crystal & symmetry & case & theory & result \\
\hline
orthorhombic ZnSbS & Pca2$_{1}$ & temperature: 300 & ML-r2SCAN+rVV10 & mean lattice thermal conductivity with one isotope of each element at 300 K by the Boltzmann equation in r2SCAN 5 W/(m K) \\
cubic Li$_{5}$Zr$_{5}$Al$_{5}$Fe$_{2}$Ni$_{3}$ & F$\bar{4}$3m & T/K = 300 & ML-r2SCAN+rVV10 & isotopically pure lattice thermal conductivity 9 W/(m K) \\